Machine-learning estimates

With ML-r²SCAN+rVV10, we obtain for non-crystalline SiO2-BaO-GeO2-Al2O3 (molar ratio 54.9:28:13.5:3.6) (remark: a learned potential made the glass) a formation energy of -2.94 eV/atom.
Calculations on a-Co75K16B9 with ML-r²SCAN (remark: a learned potential made the glass) yield a formation energy of 0.20 eV/atom.
Calculations on a-Co57B35Zr8 with ML-r²SCAN (remark: a learned potential made the glass) yield a formation energy of -0.13 eV/atom.
Calculations on non-crystalline C7N15Si78 (mass density 2.203 g cm⁻³) with ML-r²SCAN+rVV10 (remark: a learned potential made the glass) yield a formation energy of 0.06 eV/atom.
Calculations on non-crystalline Si0.74Ca0.26O0.26N0.99 with ML-r²SCAN+rVV10 (remark: a learned potential made the glass) yield a formation energy of -1.60 eV/atom.
With ML-r²SCAN+rVV10, we obtain for amorphous Al52Si32Na16 oxide (remark: a learned potential made the glass) a formation energy of -3.04 eV/atom.
Calculations on non-crystalline Al2O3-doped Y2O3 (20 mol% Al2O3) with ML-r²SCAN+rVV10 (remark: a learned potential made the glass) yield a formation energy of -3.72 eV/atom.
With ML-r²SCAN, we obtain for a-B20Co70Zr10 (remark: a learned potential made the glass) a formation energy of -0.06 eV/atom.
Calculations on amorphous Hf86Y14 oxide with ML-r²SCAN+rVV10 (remark: a learned potential made the glass) yield a formation energy of -3.76 eV/atom.
Calculations on non-crystalline Fe77N23 (mass density 2.579 g cm⁻³) with ML-r²SCAN+rVV10 (remark: a learned potential made the glass) yield a formation energy of 0.21 eV/atom.
Calculations on amorphous Co56Si18B19Ta7 with ML-r²SCAN (remark: a learned potential made the glass) yield a formation energy of -0.15 eV/atom.
With ML-r²SCAN, we obtain for a-Ta55Ni21Si17W7 (remark: a learned potential made the glass) a formation energy of -0.17 eV/atom.